Machine-learning estimates, not calculations

monoclinic HfO2, interstitial Ni and As occupying one Hf site on neighbouring sites
functional: estimated HSE06
remark: shallow levels aren't counted
energy of the +1/0 transition above the valence band top: 3.1 eV